These calculated values have been blurred a little, so none is exact.

For vacancy-mediated copper diffusion on the gold sublattice in fcc Au, the single-vacancy formation energy expected from approximate DFT (r2SCAN) is 0.62 eV.
Entry for a MoTe2/ZnPS3 van der Waals heterostructure (remark: this method failed a lab check: barrier for holes): approximate r2SCAN+rVV10 with HSE06 band edges band offset VBM(ZnPS3) − VBM(MoTe2) = -1.6 eV.
We report the approximate hybrid DFT (HSE06) binding energy of the complex for neutral defects (positive means attraction) for a magnesium–hafnium defect pair (MgAl–HfAl) in theta-Al2O3 as 5.81 eV.
The approximate hybrid DFT (HSE06) number for the metastable transition level ε(2+/1+) measured from the VBM of a hydrogen–hydrogen defect pair (H_{i}–H_{i}) in rock-salt MgO is 4.64 eV.
